Estimates, from a fitted model

For each compound: ML-estimated static permittivity; ML-estimated mean atomic volume [Å³]
SrZrSi3O9 is 8 13.52
Sr₀.₃₆Ca₀.₆₄RuO₃ is 20 11.64
Ca₂Ge₂MgO₇ is 13 13.57
CaO₂PTa is 36 14.99
CaH₆O₈Si₂ is 6.4 9.40
Br₂Mg₃MoO₈Pb₃ is 13 17.84
Ca2CoGe2O7 (P-421m) is 12 13.54
BaMgO₂ is 15 16.05
Ni₇O₂₀Sb₄Yb₂ is 13 10.83
Sr9Al4As10 is 15 27.6
MoNiO₆Se is 10 12.61
Cs₀.₇₅Tl₀.₂₅Cl is 9 37.8
Ca₂NbO₆Pr is 30 13.62
Br₃Rh is 6.4 25.5
BiO₆TaTi is 110 12.86
Gd2Ag2Sn2Sb2O13 is 17 13.19
AgMoO₈WY is 14 13.05
Ca4YbPr3O10 is 21 14.76
Ca2Co(ClO)2 is 11 16.34
Br₆I₃Ni₃Tb is 6.4 29.1
PbSn0.49Ti0.51O3 is 800 13.10
La₀.₂₄Y₀.₇₆VO₄ is 11 13.74
PbTe₀.₀₆Se₀.₉₄ is 290 29.0
Ga3SbO7 is 12 10.91
Rb2SbF5 is 7.1 19.22
Ba₃In₂O₅Se is 18 18.95
Cl₄NO₃Rb₃Zn is 5.1 24.5
Ca₀.₂₃Sr₀.₇₇MnO₃ (Pnma, No. 62) is 41 11.24
MoO₆SnTi is 39 11.13
K2Zn3O4 (C2/c) is 10 14.54
BiNdOSe₂ is 71 23.9
CaTe₀.₉₅O₀.₀₅ is 11 31.2